At the ML-r2SCAN meta-GGA level, non-crystalline Fe-W-B (21 at.% W and 14 at.% B, balance Fe) (remark: a learned potential made the glass; the modulus is about 15% above a fully relaxed glass's) shows a Young's modulus E of 178 GPa.
According to ML-r²SCAN+rVV10, Te-S-P-Ti glass (37 at.% S, 15 at.% P and 5 at.% Ti, balance Te) (remark: a learned potential made the glass) has an E_form of -0.10 eV atom⁻¹.